Estimated by a model fitted to DFT

Within ML-predicted HSE06 hybrid DFT, Ta on Hf's site next to Ti on Hf's site in monoclinic HfO2 [P21/c] is found to have a complex binding energy ((Ta<sub>Hf</sub>–Ti<sub>Hf</sub>)<sup>2-</sup> from Ta<sub>Hf</sub><sup>-</sup> + Ti<sub>Hf</sub><sup>-</sup>, positive = bound) of 0.01 eV.
Within surrogate HSE06 hybrid DFT, Be on Al's site next to interstitial Li in α-Al2O3 [R-3c] is found to have a complex binding energy (neutral defects, positive = bound) of 7.91 eV.
Within ML-predicted HSE06 hybrid DFT, Bi on Si's site next to N on Si's site in 4H-SiC [P63mc] is found to have a complex binding energy (neutral defects, positive = bound) of 1.46 eV.
Interstitial Cr next to interstitial N in wurtzite GaN [P63mc] was studied in ML-estimated HSE06 hybrid DFT, where its complex binding energy (n-type limit, E<sub>F</sub> = E<sub>c</sub>, positive = bound) equals 1.62 eV.
C on N's site next to In on Si's site in β-Si3N4 [P63/m] was studied in ML-HSE06 hybrid DFT, where its complex binding energy ((C<sub>N</sub>–In<sub>Si</sub>)<sup>0</sup> from C<sub>N</sub><sup>+</sup> + In<sub>Si</sub><sup>-</sup>, positive = bound) equals 1.01 eV.
Within surrogate HSE06 hybrid DFT, the Nb<sub>Zn</sub>–Ga<sub>Zn</sub> complex in zinc oxide is found to have a complex binding energy ((Ga<sub>Zn</sub>–Nb<sub>Zn</sub>)<sup>4+</sup> from Ga<sub>Zn</sub><sup>+</sup> + Nb<sub>Zn</sub><sup>3+</sup>, positive = bound) of -1.26 eV.
The Au<sub>Si</sub>–Al<sub>Si</sub> complex in silicon was studied in ML-HSE06 hybrid DFT, where its complex binding energy ((Al<sub>Si</sub>–Au<sub>Si</sub>)<sup>0</sup> from Al<sub>Si</sub><sup>-</sup> + Au<sub>Si</sub><sup>+</sup>, positive = bound) equals 1.14 eV.
The Li<sub>i</sub>–K<sub>Sc</sub> complex in bixbyite scandia was studied in ML-estimated HSE06 hybrid DFT, where its complex binding energy (neutral defects, positive = bound) equals 4.56 eV.
The Li<sub>Sn</sub>–F<sub>O</sub> complex in rutile tin dioxide [No. 136] was studied in estimated HSE06 hybrid DFT, where its complex binding energy ((F<sub>O</sub>–Li<sub>Sn</sub>)<sup>+</sup> from F<sub>O</sub><sup>+</sup> + Li<sub>Sn</sub><sup>0</sup>, positive = bound) equals 1.12 eV.
Within ML-predicted HSE06 hybrid DFT, the O<sub>i</sub>–Sr<sub>Si</sub> complex in alpha-quartz silica is found to have a complex binding energy (neutral defects, positive = bound) of 2.63 eV.
The Ga<sub>i</sub>–Sr<sub>Ga</sub> complex in beta-gallium(III) oxide was studied in ML-predicted HSE06 hybrid DFT, where its complex binding energy ((Sr<sub>Ga</sub>–Ga<sub>i</sub>)<sup>0</sup> from Sr<sub>Ga</sub><sup>-</sup> + Ga<sub>i</sub><sup>+</sup>, positive = bound) equals 0.74 eV.
P on Hf's site next to interstitial O in HfZrO4 [Pc] (an ordered alloy) was studied in surrogate HSE06 hybrid DFT, where its complex binding energy ((P<sub>Hf</sub>–O<sub>i</sub>)<sup>+</sup> from P<sub>Hf</sub><sup>+</sup> + O<sub>i</sub><sup>0</sup>, positive = bound) equals 0.65 eV.